Ca5Zn6Ga9 [Cmm2] was studied in ML-r2SCAN, where its bulk modulus B_0 equals 60 GPa. MgAl2O4 (100)/cubic ZrO2 (110) was studied in ML-r²SCAN+rVV10 (remark: this method failed a lab check), where its work of separation equals 2.6 J m⁻². Within ML-r²SCANh, monoclinic K2Na4AsPS4O4 [#5] is found to have an electronic dielectric constant of 2.9. Within ML-r2SCAN, Li2HgIn2AlTe6 [I-42d] is found to have a modulus of elasticity in shear of 11 GPa. The (20-3) facet of monoclinic SrIn2P2 [#11] was studied in ML-r²SCAN+rVV10, where its VBM depth below vacuum equals 3.8 eV. Au on Ga's site in GaAl4Sb5 [Imm2] was studied in ML-DD-RSH-CAM (remark: further charges may be stable), where its acceptor ionization energy (0/−) equals 0.5 eV. orthorhombic Hf4Al11Si [#47] was studied in ML-r2SCAN, where its enthalpy of formation equals -0.4 eV per atom. Within ML-r2SCAN, tetragonal ordered Mg2.5Zn0.5Ga [#140] is found to have a bulk modulus B_0 of 49 GPa.